Estimated by a model fitted to DFT

Q: What does surrogate r²SCAN+rVV10 give for the Ag3Sn(100)/TiC(100) interface?
A: The work of separation is 1.53 J/m².

Task: estimate the surrogate r²SCAN+rVV10 result for the Ti5Al2C3(0001)/Te2O5(001) interface (remark: this method failed a lab check: work of separation).
Answer: work of separation 3.94 J/m²

Q: What does surrogate r²SCAN+rVV10 give for the TaSi2(10-10)/PtCoO2(0001) interface?
A: The work of separation is 5.73 J/m².

Q: What does surrogate r²SCAN+rVV10 give for the Co2Si(100)/RbDyO2(10-14) interface (remark: this method failed a lab check: work of separation)?
A: The work of separation is 1.83 J/m².

Task: estimate the surrogate r²SCAN+rVV10 result for Pbam Ti9Se2(100) on P42/nmc HfO2(100) (remark: this method failed a lab check: work of separation).
Answer: work of separation 2.41 J/m²

Q: What does surrogate r²SCAN+rVV10 give for Cmcm YSi(111) on I4/mmm Rb2CaH4(001) (remark: this method failed a lab check: work of separation)?
A: The work of separation is 0.49 J/m².

Task: estimate the surrogate r²SCAN+rVV10 result for the Zn2V2O7(110)/Cu2HgSiSe4(010) interface.
Answer: work of separation 0.37 J/m²

Task: estimate the surrogate r²SCAN+rVV10 result for the CaZn2As2(0001)/tetragonal ZrO2(100) interface.
Answer: work of separation 1.19 J/m²

Q: What does surrogate r²SCAN+rVV10 give for the MgO(100)/VFeSb(100) interface?
A: The work of separation is 1.14 J/m².

Task: estimate the surrogate r²SCAN+rVV10 result for the LaYO3(100)/Mg2GeO4(110) interface.
Answer: work of separation 2.77 J/m²

Q: What does surrogate r²SCAN+rVV10 give for Pb(001)/fluorite-structured NiSi2(110) (remark: this method has passed no lab check, and failed one on pairs that react)?
A: The work of separation is 1.12 J/m².

Task: estimate the surrogate r²SCAN+rVV10 result for the Nb2GaC(0001)/NbSb2(10-1) interface.
Answer: work of separation 2.71 J/m²

Task: estimate the surrogate r²SCAN+rVV10 result for P42/mnm V8N(110) on Pm-3m FeRh(100).
Answer: work of separation 4.92 J/m²

Q: What does surrogate r²SCAN+rVV10 give for the VRh3(110)/ZnGeP2(110) interface (remark: this method failed a lab check: work of separation)?
A: The work of separation is 3.69 J/m².

Task: estimate the surrogate r²SCAN+rVV10 result for the ZrRh3(110)/HfIr3(111) interface.
Answer: work of separation 4.56 J/m²

Q: What does surrogate r²SCAN+rVV10 give for P4/mbm YB4(100) on F-43m GaP(110) (remark: this method failed a lab check: work of separation)?
A: The work of separation is 1.6 J/m².

Q: What does surrogate r²SCAN+rVV10 give for the Al(111)/CuAlS2(103) interface (remark: this method failed a lab check: work of separation)?
A: The work of separation is 1.11 J/m².

Q: What does surrogate r²SCAN+rVV10 give for the Ti2N(110)/Ni2B(110) interface?
A: The work of separation is 4.86 J/m².

Task: estimate the surrogate r²SCAN+rVV10 result for the Co2MnAl(100)/Sr3V2O8(0001) interface (remark: this method failed a lab check: work of separation).
Answer: work of separation 0.91 J/m²

Task: estimate the surrogate r²SCAN+rVV10 result for the Hf3AlN(021)/ZrH2(101) interface.
Answer: work of separation 2.9 J/m²

Q: What does surrogate r²SCAN+rVV10 give for the TaNi2(001)/LaBO3(101) interface (remark: this method failed a lab check: work of separation)?
A: The work of separation is 1.1 J/m².

Task: estimate the surrogate r²SCAN+rVV10 result for the Co2FeAl(100)/SrNb2O6(011) interface (remark: this method failed a lab check: work of separation).
Answer: work of separation 0.92 J/m²

Task: estimate the surrogate r²SCAN+rVV10 result for NiAl(110)/GeO2(100) (rutile type) (remark: this method failed a lab check: a work of adhesion's change between two substrates).
Answer: work of separation 1.02 J/m²

Task: estimate the surrogate r²SCAN+rVV10 result for P4/mmm TiAl(001) on F-43m BAs(111)A (remark: this method failed a lab check: work of separation).
Answer: work of separation 4.11 J/m²